## arsenic-tellurium-sulfur glass (39 at.% As, 18 at.% Te and 43 at.% S)
ML-r²SCAN+D3 results
remark: a learned potential made the glass
formation energy: 0.00 eV/atom

## germanium-selenium glass (14 at.% Ge and 86 at.% Se)
ML-r²SCAN+D3 results
remark: a learned potential made the glass
formation energy: -0.03 eV/atom

## germanium-antimony-selenium-sulfur glass (28 at.% Ge, 32 at.% Sb, 7 at.% Se and 33 at.% S)
ML-r²SCAN+D3 results
remark: a learned potential made the glass
formation energy: -0.09 eV/atom

## Si18.2Al11.4Ta4.8O65.6 glass
ML-DFT-r2SCAN results
remark: a learned potential made the glass
formation energy: -2.96 eV/atom

## germanium-selenium glass (68 at.% Ge and 32 at.% Se)
ML-r²SCAN+D3 results
remark: a learned potential made the glass
formation energy: -0.04 eV/atom

## amorphous Sb86Mg8Ta6 oxynitride with 9% N
ML-DFT-r2SCAN results
remark: a learned potential made the glass
formation energy: -1.70 eV/atom

## Si32.6Nb1.7O57.8N7.9 glass
ML-DFT-r2SCAN results
remark: a learned potential made the glass
formation energy: -2.64 eV/atom

## (SiO$_{2}$)$_{0.609}$(Al$_{2}$O$_{3}$)$_{0.179}$(La$_{2}$O$_{3}$)$_{0.146}$(SrO)$_{0.066}$ glass
ML-DFT-r2SCAN results
remark: a learned potential made the glass
formation energy: -3.20 eV/atom

## Ga38.9Sr4.8O42.8N13.5 glass
ML-DFT-r2SCAN results
remark: a learned potential made the glass
formation energy: -1.93 eV/atom

## Ta12.7Si12Sr9.6O65.6 glass
ML-DFT-r2SCAN results
remark: a learned potential made the glass
formation energy: -3.08 eV/atom

## arsenic-selenium-sulfur glass (46 at.% As, 6 at.% Se and 48 at.% S)
ML-r²SCAN+D3 results
remark: a learned potential made the glass
formation energy: -0.04 eV/atom

## amorphous Si49Y28Al23 oxide
ML-DFT-r2SCAN results
remark: a learned potential made the glass
formation energy: -3.22 eV/atom